Surrogate-model predictions

According to estimated HSE06, selenium in place of one phosphorus atom beside hafnium replacing an indium atom in zinc-blende InP (F-43m) has a binding energy (positive if they attract) (Fermi level at the conduction band's bottom) of -0.42 eV.

At the estimated HSE06 level, a N atom occupying a Sb site next to Si substituting for Ga in zinc-blende GaSb shows an equilibrium binding energy at the valence band's top of -0.04 eV.

According to surrogate HSE06, C on interstitial sites carrying total charge +2 in zinc-blende BAs has a migration barrier of 1.29 eV.

At the surrogate HSE06 level, an interstitial C atom in the first coordination shell of the Li_i defect in zinc-blende GaAs (remark: shallow levels aren't counted) shows an energy of the 0/-1 transition above the valence band top of 1.31 eV.

According to estimated HSE06, one Hf atom in place of a host Zr atom in the first coordination shell of Mo at a site normally held by Zr in monoclinic ZrO2 has a Fermi-level-dependent binding energy at the host's own trapped hole's level of 0.03 eV.

According to ML-r2SCAN, Lu on interstitial sites, q = +3 in bixbyite Y2O3 has a long-range migration barrier of 1.92 eV.

According to ML-HSE06, a complex of a single O interstitial and B substituting for Hf at nearest-neighbour separation in monoclinic HfO2 (remark: shallow levels aren't counted) has a charge transition level (+1/0) below the conduction band minimum of 4.37 eV.

According to estimated HSE06, Y on the Si site beside In at a Si site in β-Si3N4 (remark: shallow levels aren't counted) has a charge transition level (-1/-2) below the conduction band minimum of 4.16 eV.